Surrogate-model predictions

In0.5Ga0.5As, with In and Ga in alternate (001) planes (the real alloy is mostly random), S_As substitution beside a Mo_In substitution by surrogate HSE06 -> binding energy of the neutral pair 0.2 eV
β-Ga2O3, C on O's site next to Sc on Ga's site by estimated HSE06 -> binding energy for all-neutral constituents -0.63 eV
h-BN in P63/mmc, 1NN complex of a single Mg atom replacing B with a single C atom replacing B by estimated HSE06 -> binding energy associated with C_B(0) + Mg_B(-1) → C_B–Mg_B(-1) 0.66 eV
InGaZnO4 in P2/m, Cd in place of one In atom next to a N atom occupying an O site, an ordered alloy by ML-HSE06 -> binding energy of the complex formed via Cd_In(-1) + N_O(0) → Cd_In–N_O(-1) -0.02 eV
diamond, interstitial Li next to interstitial Mn by ML-HSE06 -> fixed-charge binding energy for Li_i(+1) + Mn_i(+1) → Li_i–Mn_i(+2) 0.18 eV
zinc-blende GaP in F-43m, Al on Ga's site next to La on Ga's site by estimated HSE06 -> binding energy of the 0 complex 0.06 eV
Hf0.5Zr0.5O2 in hafnia's polar orthorhombic form, with Hf and Zr in alternate (001) planes, nearest-neighbour configuration of a single Na atom replacing Hf and Sr on the Hf sublattice by ML-predicted HSE06 -> complex binding energy with E_F at mid-gap -0.81 eV
rock-salt MgO, complex of Se on the O site and a vacant O site by ML-predicted HSE06 -> binding energy (positive if they attract) (Se_O(+2) + v_O(+2) → Se_O–v_O(+4)) -0.61 eV
wurtzite BeO, Ge_Be-V_O complex by estimated HSE06 -> pair binding energy at total charge +2 3.18 eV
monoclinic ZrO2, V_Zr-F_i complex by ML-HSE06 -> stabilization energy of the pair in v_Zr(-2) + F_i(-1) → v_Zr–F_i(-3) 1.5 eV
bulk 2H-WS2, Ga on S's site next to Re on W's site by estimated HSE06 -> defect-pair binding energy for Ga_S(-1) + Re_W(+1) → Ga_S–Re_W(0) 1.08 eV
α-Al2O3, N_O-Fe_i pair by ML-estimated HSE06 -> pair binding energy (N_O(0) + Fe_i(+2) → N_O–Fe_i(+2)) 1.59 eV
ZrSiO4 in I41/amd, In on Zr's site next to interstitial vanadium (V, which isn't a vacancy) by surrogate HSE06 -> pairing energy for In_Zr⁻ + vanadium_i⁻ -> (In_Zr–vanadium_i)²⁻ (energy cost of separating the pair) 0.12 eV
bixbyite In2O3 in Ia-3, interstitial Ni atom and Ga on the In sublattice side by side by ML-estimated HSE06 -> binding energy (Fermi level at the conduction band's bottom) 0.36 eV
zinc-blende GaSb, 1NN complex of Si substituting for Sb with Al occupying one Ga site by surrogate HSE06 -> association energy for Al_Ga(0) + Si_Sb(-1) → Al_Ga–Si_Sb(-1) 0.01 eV
diamond cubic Si in Fd-3m, complex of Ag substituting for Si and a N atom occupying a Si site by ML-predicted HSE06 -> binding energy (positive if they attract) (Ag_Si(0) + N_Si(+1) → Ag_Si–N_Si(+1)) 1.61 eV
monoclinic HfO2 in P21/c, complex of substitutional K on the Hf sublattice and substitutional Si on the Hf sublattice by ML-estimated HSE06 -> binding energy for all-neutral constituents 2 eV
zinc-blende GaAs, complex of As at a Ga site and an extra, interstitial Li atom by ML-predicted HSE06 -> binding energy (positive if they attract) (As_Ga(+2) + Li_i(+1) → As_Ga–Li_i(+3)) -0.71 eV
wurtzite GaN in P63mc, S in place of one N atom next to a vacant N site by surrogate HSE06 -> reaction energy gain for S_N(+1) + v_N(+1) → S_N–v_N(+2) -0.25 eV
wurtzite AlN in P63mc, Ni in place of one Al atom beside B in place of one Al atom by ML-estimated HSE06 -> complex binding energy for total charge 0 0.28 eV
bulk 2H-WSe2, nearest-neighbor pair of Li on the W site and F substituting for Se by surrogate HSE06 -> reaction energy gain for F_Se(+1) + Li_W(-2) → F_Se–Li_W(-1) 2.41 eV
3C-SiC, Bi on Si's site next to Cl on C's site by ML-HSE06 -> binding energy for Bi_Si(+1) + Cl_C(+1) + e⁻ → Bi_Si–Cl_C(+1) 0.53 eV
wurtzite ZnO in P63mc, Sr replacing a Zn atom beside Sn substituting for Zn by ML-predicted HSE06 -> binding energy of the complex formed via Sn_Zn(+2) + Sr_Zn(0) → Sn_Zn–Sr_Zn(+2) 0.05 eV
α-quartz SiO2, N_O substitution next to Sc replacing a Si atom by surrogate HSE06 -> binding energy for E_F pinned at mid-gap -0.28 eV
zinc-blende CdTe in F-43m, nearest-neighbour configuration of substitutional Sb on the Cd site and interstitial Li by ML-estimated HSE06 -> binding energy (attraction positive) for Sb_Cd(+1) + Li_i(+1) → Sb_Cd–Li_i(+2) -0.21 eV
zinc-blende ZnS, nearest-neighbour configuration of a single Co interstitial and Be at a site normally held by Zn by ML-estimated HSE06 -> pair binding energy at total charge +2 0.35 eV
hafnon, HfSiO4, Mg on Si's site next to Na on Si's site by ML-estimated HSE06 -> complex binding energy for total charge -4 -0.83 eV
zinc-blende InP, C atom occupying an In site paired with Mo at an In site by ML-HSE06 -> binding energy (positive if they attract) (C_In(+1) + Mo_In(+1) → C_In–Mo_In(+2)) 0.2 eV
germanium, C on Ge's site next to Zn on Ge's site by ML-predicted HSE06 -> neutral complex dissociation energy 0.4 eV
β-Si3N4, complex of Sr occupying one Si site and C at a site normally held by Si at nearest-neighbour separation by ML-HSE06 -> binding energy of the pair in charge state -4 -0.26 eV
quartz-type GeO2, substitutional magnesium on the germanium sublattice next to zirconium substituting for germanium by ML-HSE06 -> complex binding energy with E_F at the conduction band's bottom 0.17 eV
tetragonal SrTiO3, Na_Sr-P_O pair by estimated HSE06 -> binding energy (positive if they attract) (between neutral defects) 2.17 eV